Estimated by a model fitted to DFT

When a film of orthorhombic ZrGe₂(010) on tetragonal LaCuOS(101) is calculated with ML-r2SCAN+rVV10 (remark: this method failed a lab check: work of separation), the interface separation energy is 1.76 J/m². We ran ML-r2SCAN+rVV10 on a film of cubic SrS(100) on tetragonal AlInAs₂(100) [zincblende (110)] and found that its interface separation energy is 0.44 J/m². We ran ML-r2SCAN+rVV10 on a film of hexagonal Zr₅Al₃C(0001) on cubic Ta(111) and found that its interface separation energy is 5.16 J/m². When a film of cubic ScPtSb(110) on cubic ThNiSn(110) is calculated with ML-r2SCAN+rVV10, the interface separation energy is 3.13 J/m². We ran ML-r2SCAN+rVV10 on a film of cubic YIr₂(100) on orthorhombic NaMgF₃(010) (remark: this method failed a lab check: work of separation) and found that its interface separation energy is 1.26 J/m². We ran ML-r2SCAN+rVV10 on a film of cubic Ti₃AlN(111) on orthorhombic AuSn₄(001) and found that its interface separation energy is 2.46 J/m². We ran ML-r2SCAN+rVV10 on the BeO(101̄0) (wurtzite structure)–La(001) interface (remark: this method failed a lab check: a work of adhesion's change between two substrates) and found that its work of interfacial separation per unit area is 0.66 J/m². We ran ML-r2SCAN+rVV10 on the NbC(110) (rock salt structure)–Li(110) interface (remark: this method has passed no lab check, and failed one on pairs that react) and found that its work of interfacial separation per unit area is 2.76 J/m². We ran ML-r2SCAN+rVV10 on a film of cubic Li(111) on tetragonal NbIr(101) and found that its interface separation energy is 2.19 J/m². When a film of orthorhombic Cs₂P₃(111) on orthorhombic AgCuS(100) is calculated with ML-r2SCAN+rVV10, the interface separation energy is 0.48 J/m². When a film of rhombohedral PtCoO₂(011̄2) on hexagonal MnAs(101̄0) is calculated with ML-r2SCAN+rVV10, the interface separation energy is 1.49 J/m². We ran ML-r2SCAN+rVV10 on a film of hexagonal TiB₂(0001) on tetragonal CuInS₂(101) (remark: this method failed a lab check: work of separation) and found that its interface separation energy is 3.73 J/m². When a film of tetragonal NbAs(001) on cubic Nb₃Au(110) is calculated with ML-r2SCAN+rVV10, the interface separation energy is 4.54 J/m². We ran ML-r2SCAN+rVV10 on a film of cubic Mo₃Si(110) on hexagonal YSi₂(101̄0) and found that its interface separation energy is 4.76 J/m². When a film of hexagonal YSi₂(101̄0) on orthorhombic SrZrO₃(001) is calculated with ML-r2SCAN+rVV10 (remark: this method failed a lab check: work of separation), the interface separation energy is 1.18 J/m². We ran ML-r2SCAN+rVV10 on P63mc GaN(10-10) on Immm K2PtS2(011) and found that its interface separation energy is 0.63 J/m². We ran ML-r2SCAN+rVV10 on Fd-3m YRh2(100) on R-3m RbSmO2(10-14) (remark: this method failed a lab check: work of separation) and found that its interface separation energy is 1.49 J/m². When a film of rhombohedral HgIn(011̄2) on orthorhombic SrH₂(100) is calculated with ML-r2SCAN+rVV10 (remark: this method failed a lab check: work of separation), the interface separation energy is 0.77 J/m². We ran ML-r2SCAN+rVV10 on a film of orthorhombic PtSi(011) on monoclinic ScAl₃N₄(010) [wurtzite (11-20)] (remark: this method failed a lab check: work of separation) and found that its interface separation energy is 2.25 J/m². When Fm-3m MgS(100) on R-3m B6O(01-12) is calculated with ML-r2SCAN+rVV10, the interface separation energy is 1.59 J/m². We ran ML-r2SCAN+rVV10 on a film of cubic YPt₂(100) on orthorhombic MgGeN₂(010) (remark: this method failed a lab check: work of separation) and found that its interface separation energy is 2.65 J/m². We ran ML-r2SCAN+rVV10 on a film of tetragonal TiH₂(112) on cubic FeSi(100) (remark: this method failed a lab check: work of separation) and found that its interface separation energy is 3.16 J/m². We ran ML-r2SCAN+rVV10 on a film of orthorhombic SrZrO₃(101) on cubic RbH(100) and found that its interface separation energy is 1.58 J/m². We ran ML-r2SCAN+rVV10 on P-3m1 La2O2Se(01-11) on Pm-3m SrZrO3(100) and found that its interface separation energy is 1.49 J/m².